Rough figures, taken from calculations and perturbed at random

{"formula": "α-Al2O3", "sg": "R-3c, no. 167", "case": "Y substituting for Al paired with Ti substituting for Al", "xc": "approximate HSE06", "transition level above valence band (0/-1) [eV]": 6.02}